Machine-learning estimates, not calculations

1. α-Al2O3, Lu_Al substitution paired with Ti at an Al site: ML-predicted HSE06 (remark: shallow levels aren't counted) ε(-1/-2) − E_V 8.11 eV
2. monoclinic HfO2, Ag_Hf-K_i pair: ML-HSE06 (remark: shallow levels aren't counted) energy of the -1/-2 transition above the valence band top 1.72 eV
3. 2H-tungsten(IV) sulfide (space group P63/mmc, #194), complex formed by a gallium substitutional on sulfur and vanadium at an interstitial site: surrogate hybrid DFT (HSE06) (remark: shallow levels aren't counted) (+/0) charge transition level above the VBM 0.46 eV
4. rutile GeO2 (space group P42/mnm), complex of arsenic on the germanium site and manganese substituting for germanium: ML-estimated HSE06 (remark: shallow levels aren't counted) location of ε(+1/0) above the valence band edge 1.99 eV
5. bulk 2H-MoS2, Hf_Mo-O_S complex: surrogate HSE06 (remark: shallow levels aren't counted) (0/-1) level measured from the valence band maximum 0.21 eV
6. monoclinic Ga2O3, complex of Lu at a Ga site and a Cu_i interstitial: ML-predicted HSE06 (remark: shallow levels aren't counted) +1/-1 level relative to the VBM 4.05 eV
7. zircon-type HfSiO4, one W atom in place of a host Hf atom as a nearest neighbour of Mg on the Si sublattice: estimated HSE06 (remark: shallow levels aren't counted) ε(+1/0) − E_V 0.79 eV
8. zinc-blende CdTe (space group F-43m), extra Ni atom between lattice sites adjacent to one O atom in place of a host Te atom: surrogate HSE06 (remark: shallow levels aren't counted) +2/+1 level, VBM-referenced 0.31 eV
9. HfZrO4 (space group Pc), Lu in place of one Zr atom paired with Sc in place of one Zr atom, an ordered alloy: estimated HSE06 (remark: shallow levels aren't counted) transition level above valence band (+2/+1) 0.39 eV
10. cubic BN, nearest-neighbor pair of a magnesium atom occupying a boron site and carbon on the boron site: ML-predicted HSE06 (remark: shallow levels aren't counted) thermodynamic charge transition level (0/-2) from the valence band 5.55 eV
11. monoclinic ZrO2, nearest-neighbour pair of a vacancy on the Zr sublattice and the V_Zr defect: estimated HSE06 (remark: shallow levels aren't counted) transition level above valence band (-2/-3) 2.15 eV
12. 4H-SiC (space group P63mc), Bi_Si substitution paired with Ti in place of one Si atom: estimated HSE06 (remark: shallow levels aren't counted) +1/-1 level relative to the VBM 2.33 eV
13. zinc-blende InP, substitutional Y on the In site immediately neighbouring Cu at a site normally held by In: ML-predicted HSE06 (remark: shallow levels aren't counted) ε(-1/-2) referenced to the valence band edge 0.55 eV
14. wurtzite GaN (space group P63mc), La_Ga-Cu_i complex: ML-estimated HSE06 (remark: shallow levels aren't counted) thermodynamic +2/+1 level above the valence band 0.63 eV
15. rhombohedral perovskite LaAlO3, nearest-neighbor pair of a Co_i interstitial and substitutional N on the O sublattice: ML-estimated HSE06 (remark: shallow levels aren't counted) thermodynamic +6/+4 level above the valence band 0.71 eV
16. wurtzite AlN, arsenic atom occupying a nitrogen site next to a Be_Al substitution: estimated HSE06 (remark: shallow levels aren't counted) energy of the +3/+2 transition above the valence band top 0.64 eV